ML estimates for real and hypothetical materials.

formula & symmetry & system & theory & remark & result \\
\hline
trigonal Fe$_2$GaOs$_4$Ta$_7$V$_6$ & P-3m1, No. 164 & - & ML-DFT (r2SCAN) & - & shear modulus μ 115 GPa \\
trigonal AlB$_3$Mo$_2$O$_9$ & P321, No. 150 & (10-10) face, from the bulk band edges & ML-r2SCAN+U & - & ionisation energy 6.72 eV \\
monoclinic Cs$_4$Al$_{10}$SnSe$_3$ (cesium aluminum tin selenide) & C2/m, No. 12 & (22-1) face & ML-r2SCAN+rVV10 & - & γ$_{surf}$ 0.43 J/m2 \\
hexagonal YTmO$_3$ (yttrium thulium oxide) & P6$_3$cm, No. 185 & Tm–Y antisite pair, charge: 0 & ML-DFT (r2SCAN) & - & ΔE for site exchange of a nearby atom pair 0.29 eV \\
hexagonal intermetallic ScMn$_4$Rh & P6$_3$mc, No. 186 & - & ML-DFT (r2SCAN) & - & unscreened plasma frequency 1.50 eV \\
non-crystalline Hf$_{0.58}$Ge$_{0.26}$Al$_{0.11}$Ti$_{0.05}$O$_{1.94}$ & - & - & ML-r2SCAN+rVV10 & a learned potential made the glass & Young modulus 123 GPa \\
orthorhombic Ca$_7$CrEu$_7$O$_{44}$V$_{14}$ & Pmn2$_1$, No. 31 & - & ML-r2SCAN+U & - & E$_{form}$ -2.97 eV atom⁻¹ \\
Tl2MgSiO4 & P1 & (011) surface & ML-RPBE & - & adsorption energy of atomic nitrogen at the GGA-RPBE level 2.38 eV \\